| crystal | symmetry | system | method | result |
|---|---|---|---|---|
| Hg3MoTe2F6 | C2/m, no. 12 | (010) face | ML-DFT-r2SCAN | adsorption energy of H by r2SCAN 0.30 eV |
| gallium sesquioxide (Ga2O3) | R-3m, no. 166 | (0001) face | an ML model of the study of adsorption in HSE06 (starting from r2SCAN's structures) | adsorption energy of H by HSE06 0.95 eV |
| NaAcO2 | I4_1/amd, no. 141 | (312) face | an ML model of the study of adsorption in HSE06+D4 (starting from r2SCAN's structures) | adsorption energy of NH3 by HSE06+D4 -0.88 eV |
| Ta2Mn5Fe5Co4 | P1 | (011) surface | ML-RPBE | adsorption energy of O by RPBE -1.55 eV |
| Ca3Sc6Mn5V10Pd6 | R-3m | (10-11) surface | ML-RPBE | adsorption energy of S by RPBE -3.13 eV |
| Nb2S | C2/m, no. 12 | (22-1) face | ML-DFT-r2SCAN | adsorption energy of H by r2SCAN -0.46 eV |
| HfV4Mo5 | P4/mmm, no. 123 | (100) face | ML-RPBE | adsorption energy of O by RPBE -2.33 eV |
| Ti5TeAtSe7 | P6_3/mmc, no. 194 | (10-11) face | an ML model of the study of adsorption in HSE06+D4 (starting from r2SCAN's structures) | adsorption energy of OH by HSE06+D4 -1.30 eV |